Q: What does ML-r²SCAN give for ordered ScIn₀.₂₅Al₀.₇₅ [P6/mmm]?
A: The plasmonic quality factor −ε1/ε2 at 633 nm is 0.09.